Task: estimate the ML-r²SCAN result for a neutral Zn vacancy in YZnSn in P63/mmc (Zn-rich).
Answer: defect formation energy 0.90 eV

Task: estimate the ML-r²SCAN result for the (011) Au9Pt4Cu2Co2 surface in Pmma, orthorhombic.
Answer: surface energy 1.28 J/m2

Task: estimate the ML-r²SCAN+U result for MnNa2GeO4 in Pmn2_1, orthorhombic (temp. 300 K).
Answer: isotopically pure lattice thermal conductivity 7.0 W/(m K)

Q: What does ML-r²SCAN give for a neutral oxygen vacancy defect in SnPdBiO6 in P-31c, trigonal (O-rich growth conditions)?
A: The defect formation energy is 1.37 eV.

Task: estimate the ML-r²SCAN result for ScMg3O6 in Cmmm, orthorhombic.
Answer: predicted band gap 0.04 eV

Task: estimate the ML-r²SCAN result for Al4HfCSe6 in F-43m.
Answer: shear modulus 36.3 GPa

Task: estimate the ML-r²SCAN+rVV10 with HSE06 band edges result for titanium on the vanadium site in VCu3Te2Se2 in Cmm2, orthorhombic (in the growth limit that most favours this defect) (remark: further charges may be stable).
Answer: formation energy with Fermi level in mid gap 0.02 eV

Q: What does ML-r²SCAN+rVV10 with HSE06 band edges give for R-3c InBO3(10-11) on F-43m CdTe(100)?
A: The valence offset (film less substrate) is -2.85 eV.